crystal & symmetry & case & method & remark & result \\
\hline
La$_2$PtSb$_2$ & I$\bar{4}$2d & - & ML-HSE06 & - & estimated bandgap energy 0.27 eV \\
amorphous Ge33Te19Se48 & - & - & ML-r2SCAN+rVV10 & a learned potential made the glass & energy of formation ΔE$_f$ -0.12 eV atom⁻¹ \\
amorphous In49Ga31Hf20 oxide & - & - & ML-r2SCAN+rVV10 & a learned potential made the glass & energy of formation ΔE$_f$ -2.28 eV atom⁻¹ \\
Al & P6$_3$/mmc & Ru in dilute solid solution & ML-r²SCAN & - & E$_{sol}$ relative to the pure solute element -1.83 eV \\
(010)-oriented BaO$_6$Sb$_2$ surface & Fddd & - & ML-r²SCAN & - & IP 6.22 eV \\
(331)-oriented AuCuInY surface & F$\bar{4}$3m & - & ML-r²SCAN & - & vacuum work function 3.75 eV \\
BaHf$_{0.5}$Ge$_{0.5}$O$_3$/NaSbO$_3$ interface, pseudomorphic on BaTiO$_3$(001) & - & - & an ML model of a dielectric-dependent hybrid+SOC & this method failed a lab check & valence-band edge of the first layer above that of the second layer 0.30 eV \\
amorphous La63Co25Ta12 oxide & - & - & ML-r2SCAN with HSE06's shift & a learned potential made the glass; this method failed a lab check & estimated band gap energy by the Tauc method 4.31 eV \\
bilayer NbHfSe$_5$ & - & - & ML-r2SCAN+rVV10 & this method failed a lab check & W$_{sep}$ 0.359 J/m² \\
In$_5$La$_2$Ni$_3$PdZn & R$\bar{3}$m & - & ML-r²SCAN & - & heat of formation -0.46 eV atom⁻¹ \\
(12$\bar{3}$2)-oriented MgPd$_3$Sc$_2$ surface & R$\bar{3}$m & - & ML-r²SCAN & - & vacuum work function 3.60 eV \\
Li4Co2O5 & C2/c & - & ML-r2SCAN+U & - & m$_e$* 4.1 m0 \\
Ni$_3$SeSi & P2$_1$/m & - & ML-r2SCAN+rVV10 & - & heat of formation -0.35 eV atom⁻¹ \\
Al$_2$Ba$_7$F$_{23}$La & P2$_1$/c & - & ML-r²SCAN & - & static dielectric constant κ 10.1 \\
Pb$_7$Sc & Fm$\bar{3}$m & - & ML-r²SCAN & - & heat of formation -0.06 eV atom⁻¹ \\
LaSc$_{0.25}$Lu$_{0.75}$O$_3$/LaAl$_{0.25}$Sc$_{0.75}$O$_3$ interface, pseudomorphic on SrSnO$_3$(001) & - & - & an ML model of a dielectric-dependent hybrid+SOC & this method failed a lab check & valence-band edge of the first layer above that of the second layer 0.33 eV \\